Estimates, from a fitted model

For each compound: ML-estimated band gap energy [eV]; ML-estimated formation enthalpy [eV per atom]; ML-estimated thermal conductivity [W/(m K)]
Lu4LaClO8: 4.8 -3.59 1.98
AgNbS2O7: 3.0 -1.63 1.39
Cs2Hg3Ge2Se8: 2.1 -0.59 0.370
Al0.77Ga0.23As: 2.2 -0.56 19.3
Ag2GePbSe4: 1.2 -0.30 0.324
Zr0.99Hf0.01Br2.87: 0.9 -1.62 1.48
Hf0.6Zr0.4O2: 5.2 -3.86 5.8
C2/c Ba5Br6O4Si: 5.1 -2.85 0.88
LiNb0.2P0.8Y0.0076O3: 4.2 -2.64 2.84
Sn3TlK3S8: 2.3 -0.85 0.76
Cs4CdBi2Cl12: 3.2 -1.67 0.318
La8Ta7S22: 0.59 -1.86 1.35
Tb4Ge3Se12: 1.5 -1.27 1.06
Ag9Rb3P4Se16: 2.0 -0.40 0.319
Cu3Li0.92Na0.08Sn2O6: 2.3 -1.43 3.54
Ba0.5CoNi0.5P2O7: 3.9 -2.39 2.83